Estimated by a model fitted to DFT

## Bi2Ru2O7 (111)/CaAgAs (0001) junction
ML-predicted r2SCAN+rVV10 results
remark: this method failed a lab check: work of separation
work of separation: 1.6 J/m²

## MnF2 (100)/KErTe2 (10-14) junction
ML-predicted r2SCAN+rVV10 results
work of separation: 0.7 J/m²